formula; symmetry; system; functional; remark; result
triclinic NaScPdO3; #2; neutral vacancy on the O sublattice, O-rich limit; ML-r2SCAN meta-GGA; -; ΔE_f 3.11 eV
β-AlGaO3/β-In0.5Al1.5O3 heterojunction on a (010) β-Al0.5In0.25Ga1.25O3 substrate; -; -; an ML model of a dielectric-dependent hybrid+SOC; this method failed a lab check; barrier height for holes going from β-AlGaO3 to β-Al1.5In0.5O3 0.25 eV